Within ML-r2SCAN+rVV10, hexagonal Ti(0001) on top of MAX-phase V2GaC(0001) (remark: this method failed a lab check) is found to have an ideal work of separation of 5.17 J/m².

Within ML-DFT-r2SCAN, Pd3Ir (space group I4/mmm, No. 139) is found to have an estimated bandgap energy of 0.00 eV.